Calculated results with some random noise added

Formula & Space group & Case & Functional & Remark & Result \\
\hline
HfZrO4 & Pc & F on O's site next to N on O's site, an ordered alloy & approximate HSE06 & the host may rearrange around F_O–N_O(+6); F_O–N_O(+6) may not be converged & energy of the +6/+4 transition above the valence band top 0.76 eV \\
α-Al2O3 & - & nearest-neighbor pair of F in place of one O atom and substitutional Cl on the O sublattice & approximate HSE06 & - & energy of the 0/-2 transition above the valence band top 8.7 eV \\
c-Si & - & substitutional Sb on the Si site directly beside the Sb_Si substitutional defect & approximate HSE06 & - & ε(+1/0) − E_V 1.18 eV \\
β-Ga2O3 & C2/m & In on Ga's site next to Mg on Ga's site & approximate HSE06 & - & energy of the 0/-1 transition above the valence band top 0.75 eV \\